Neural-network predictions for known or invented materials (not simulated directly):

Calculations on trigonal HfW$_2$O$_8$ (space group P$\bar{3}$m1) with ML-r2SCAN shifted to the HSE06 gap + spin-orbit coupling yield a refractive index along the c axis at 589 nm of 1.97. Calculations on RbMgZn3As2P (space group Pmm2) with ML-r2SCAN shifted to the HSE06 gap yield a refractive index along the c axis at 589 nm of 3.38. With ML-r2SCAN shifted to the HSE06 gap + spin-orbit coupling, we obtain for BaLa2S4 (space group I-42d) a refractive index along the c axis at 589 nm of 2.70. With ML-r2SCAN shifted to the HSE06 gap, we obtain for triclinic BiCuPdS$_3$ (space group P$\bar{1}$) a refractive index along the c axis at 589 nm of 4.44. With ML-r2SCAN shifted to the HSE06 gap, we obtain for Ca3Ga3SbSi2O14 (space group P321) a refractive index along the c axis at 589 nm of 1.78. With ML-r2SCAN+U+rVV10 shifted to the HSE06 gap, we obtain for tetragonal (IK$_4$)$_2$Ta$_3$O$_8$ (space group P4bm) a refractive index along the c axis at 589 nm of 1.94. With ML-r2SCAN+rVV10 shifted to the HSE06 gap, we obtain for tetragonal Sr$_2$HgBaSe$_4$ (space group I$\bar{4}$2m) a refractive index along the c axis at 589 nm of 2.71. Calculations on triclinic LaSiO$_3$F (space group P$\bar{1}$) with ML-r2SCAN shifted to the HSE06 gap yield a refractive index along the c axis at 589 nm of 1.72. With ML-r2SCAN shifted to the HSE06 gap, we obtain for rhombohedral Fe$_6$UO$_{12}$ (space group R$\bar{3}$) a refractive index along the c axis at 589 nm of 2.45. Calculations on LaMgIO6 (space group P312) with ML-r2SCAN shifted to the HSE06 gap yield a refractive index along the c axis at 589 nm of 1.85. With ML-r2SCAN+rVV10 shifted to the HSE06 gap, we obtain for rhombohedral Tl$_2$CeBr$_6$ (space group R$\bar{3}$) a refractive index along the c axis at 589 nm of 2.26. Calculations on triclinic H$_{10}$C$_{16}$S$_4$Cl$_4$O$_{27}$ (space group P$\bar{1}$) with ML-r2SCAN+rVV10 shifted to the HSE06 gap yield a refractive index along the c axis at 589 nm of 1.71.